TlCrPaO$_{3}$ (Cmcm); ML-HSE; predicted band gap 0.00 eV
K$_{9}$Ca$_{8}$Ta$_{4}$Ag$_{3}$O$_{24}$ (P4$_{2}$/mnm); ML-HSE; predicted band gap 3.64 eV
MgCdTe$_{2}$ (P-42$_{1}$m); ML-HSE; predicted band gap 2.32 eV
Fr$_{3}$MgAl$_{3}$Zn$_{2}$F$_{18}$ (Cc); an ML model of an optimally tuned hybrid with spin-orbit coupling; predicted band gap 10.78 eV